Estimates, from a fitted model

For each compound: ML-estimated energy gap [eV]; ML-estimated volume per atom [Å³ per atom]; ML-estimated hardness [GPa]
Rb3TaSe4: 2.68, 35.9, 0.79
Y3.1Sc0.9S6: 2.15, 22.7, 3.56
Li₂Sn(HO)₆: 5.32, 8.34, 1.36
cadmium phosphide (Cd₂P): 0.50, 22.4, 1.72
KMoTaO6: 3.34, 15.38, 4.80
Si₀.₉₁Sn₀.₀₉ (Fd3̄m, #227): 0.91, 21.2, 8.8
sodium strontium gold oxide (NaSr₄AuO₆): 2.65, 15.21, 6.0
cesium iron vanadium oxide (Cs₂FeV₂O₇) (P2₁/c, #14): 1.86, 18.21, 4.00
LiHSe₀.₂S₀.₈: 4.06, 15.88, 1.33
CaGa₂GeSe₆: 2.34, 25.3, 4.03
cesium sodium scandium bromide (Cs₂NaScBr₆): 4.31, 34.3, 0.88
vanadium tin oxide (VSnO₃) (R3̄, #148): 1.46, 14.24, 7.6
copper lithium tin sulfide (Cu₁.₅Li₀.₅SnS₃): 1.34, 20.4, 2.71
KNdS₁.₉₅O₀.₀₅: 3.60, 27.3, 2.02
Ba₆Ga₂GeTe₁₁: 0.95, 36.0, 1.85
Ga0.16Al0.84N: 5.43, 10.60, 17.2
ZnSn₃S₂Cl₄: 2.51, 25.8, 0.82
In₀.₄Ga₀.₆As₀.₇₄P₀.₂₆: 1.27, 24.0, 5.5
K2Co3S4: 1.08, 21.0, 2.15
NaCaCuBiP: 0.65, 23.3, 2.41
Nd₄Si₃S₆O₆: 3.76, 17.75, 5.3
Sn₃S₀.₉₉Se₀.₀₁O₆ (C2/c, #15): 3.07, 15.17, 5.3
HgSI: 2.31, 30.8, 0.62
AuS₄As: 1.67, 24.8, 1.19
MnTl₂Ga₂Ge₂Se₉: 1.85, 27.1, 1.84
Bi2Te2.61Se0.39I0.006: 0.24, 33.2, 0.96
Sb₂TeWO₆ (P2₁/c, #14): 2.08, 16.39, 3.15
holmium zinc sulfide (Ho₂ZnS₄): 2.83, 23.5, 3.53
strontium calcium boride (Sr₀.₇Ca₀.₃B₆): 1.26, 10.47, 28.3
Cu₂Si₀.₄Sn₀.₆S₃: 1.41, 19.14, 3.14
AlO₄SnTm: 3.34, 13.34, 7.3
potassium tantalum tin sulfide (K₃Ta₂SnS₁₁): 2.11, 25.5, 1.39